These calculated values have been blurred a little, so none is exact.

Estimated valence band lineup (SrMoO4 measured from LaAlO3) for the SrMoO4(001)/rhombohedral LaAlO3(01-12) interface (approximate r²SCAN+rVV10 with HSE06 band edges): about -1.8 eV.
According to approximate r²SCAN+rVV10 with HSE06 band edges, the valence band lineup (Mg2Sn measured from Pr2O2Te) for the Mg2Sn(111)/Pr2O2Te(101) interface (remark: 4f levels left out) equals 1.5 eV.
Based on approximate r²SCAN+rVV10 with HSE06 band edges, the valence band lineup (CaCd2Sb2 measured from RaF2) for the CaCd2Sb2(0001)/RaF2(111) interface is estimated at 6.34 eV.
The value we adopt for the approximate r²SCAN+rVV10 with HSE06 band edges valence band lineup (SiC measured from GaP) of F-43m SiC(110) on F-43m GaP(110) is about -1.0 eV.
Density functional theory with approximate r²SCAN+rVV10 with HSE06 band edges puts the valence band lineup (PtGeSe measured from LaOF) for the PtGeSe(010)/LaOF(001) interface at about 1.9 eV.
Result for Fd-3m La2Zr2O7(110) on Cmce BaSiN2(010), approximate r²SCAN+rVV10 with HSE06 band edges level, valence band lineup (La2Zr2O7 measured from BaSiN2): about -2.87 eV.
For reference, the approximate r²SCAN+rVV10 with HSE06 band edges valence band lineup (V2O5 measured from CdSe) for the V2O5(001)/hexagonal CdSe(10-10) interface is about -2.30 eV.
The valence band lineup (Bi2MoO6 measured from BaO) obtained with approximate r²SCAN+rVV10 with HSE06 band edges for Pca21 Bi2MoO6(100) on Fm-3m BaO(100) is about -0.16 eV.
Turning to the AgScO2(01-12)/ZnTe(110) interface, the approximate r²SCAN+rVV10 with HSE06 band edges valence band lineup (AgScO2 measured from ZnTe) amounts to -2.08 eV.
Note on the MgS(100)/Ba2SnO4(001) interface: valence band lineup (MgS measured from Ba2SnO4) with approximate r²SCAN+rVV10 with HSE06 band edges is about 0.46 eV.
Estimated valence band lineup (AlGaAs2 measured from CaSnF6) for the AlGaAs2(100) [zincblende (110)]/CaSnF6(01-12) interface (approximate r²SCAN+rVV10 with HSE06 band edges): about 6.65 eV.
Approximate r²SCAN+rVV10 with HSE06 band edges | the tetragonal PbTiO3(100)/WS2(0001) interface | valence band lineup (PbTiO3 measured from WS2) | -0.44 eV
Using approximate r²SCAN+rVV10 with HSE06 band edges, we find that the valence band lineup (Si3N4 measured from GeO2) for P63/m Si3N4(11-20) on P42/mnm GeO2(100) is about 0.5 eV.
Note that the approximate r²SCAN+rVV10 with HSE06 band edges valence band lineup (La2Zr2O7 measured from Sb2S3) for the La2Zr2O7(110)/Sb2S3(100) interface is -1.81 eV.
Approximate r²SCAN+rVV10 with HSE06 band edges valence band lineup (Cu2ZnGeTe4 measured from IrAs3) for I-4 Cu2ZnGeTe4(001) on Im-3 IrAs3(100): about -0.3 eV.
The short answer is that the approximate r²SCAN+rVV10 with HSE06 band edges valence band lineup (CdS measured from InPS4) for the cubic CdS(100)/InPS4(100) interface is -0.66 eV.
Within the approximate r²SCAN+rVV10 with HSE06 band edges approximation, the valence band lineup (PbSe measured from PtS2) for Fm-3m PbSe(100) on P-3m1 PtS2(0001) takes the value 1.21 eV.
Within the approximate r²SCAN+rVV10 with HSE06 band edges approximation, the valence band lineup (InGaO3 measured from AlAs) for the InGaO3(11-20)/AlAs(110) interface takes the value about -2.90 eV.
